Surrogate-model predictions

- orthorhombic BaTiO$_3$(100) on top of orthorhombic SrSnO$_3$(010): ML-predicted r2SCAN+rVV10 ideal work of separation (W$_{sep}$) 3.01 J/m^2
- TaN(11$\bar{2}$0) (P$\bar{6}$m2) on top of orthorhombic Pd$_3$S(110): ML-predicted r2SCAN+rVV10 ideal work of separation (W$_{sep}$) 3.31 J/m^2
- cubic LaSe(100) on top of α-Mg$_3$Sb$_2$(01$\bar{1}$1): ML-predicted r2SCAN+rVV10 (remark: this method failed a lab check: work of separation) ideal work of separation (W$_{sep}$) 0.7 J/m^2
- fcc Pd(110) on top of cubic ThN(100): ML-predicted r2SCAN+rVV10 ideal work of separation (W$_{sep}$) 3.7 J/m^2
- cubic PdCu$_3$(110) on top of rhombohedral CdCl$_2$(0001): ML-predicted r2SCAN+rVV10 (remark: this method failed a lab check: work of separation) ideal work of separation (W$_{sep}$) 0.47 J/m^2
- cubic TiRu(111) on top of tetragonal CuAl$_2$(101): ML-predicted r2SCAN+rVV10 ideal work of separation (W$_{sep}$) 4.54 J/m^2
- In(101) on Cu2O(111) (cuprite structure): ML-predicted r2SCAN+rVV10 (remark: this method failed a lab check: a work of adhesion's change between two substrates) separation work 1.32 J/m^2
- Ni(001) bonded to Re-ended ReB$_2$(0001): ML-predicted r2SCAN+rVV10 (remark: this method has passed no lab check, and failed one on pairs that react) separation work 5.6 J/m^2
- tetragonal MoSi$_2$(001) on top of scheelite-type CaZnF$_4$(001): ML-predicted r2SCAN+rVV10 (remark: this method failed a lab check: work of separation) ideal work of separation (W$_{sep}$) 0.69 J/m^2
- Chevrel-phase Mo$_3$Te$_4$(10$\bar{1}$1) on top of tetragonal W$_5$Si$_3$(100): ML-predicted r2SCAN+rVV10 ideal work of separation (W$_{sep}$) 1.54 J/m^2
- Ag(111) bonded to polar orthorhombic hafnia-type ZrO$_2$(110): ML-predicted r2SCAN+rVV10 (remark: this method failed a lab check: a work of adhesion's change between two substrates) separation work 0.92 J/m^2
- bcc K(110) on top of tetragonal Nb$_{21}$S$_8$(110): ML-predicted r2SCAN+rVV10 ideal work of separation (W$_{sep}$) 0.82 J/m^2